Predictions of a model fitted to DFT (not calculations):

[ML-r2SCAN] ZnSn3As6Au7 in Fmmm: interband imaginary permittivity ε″ at 1.25 eV = 35.4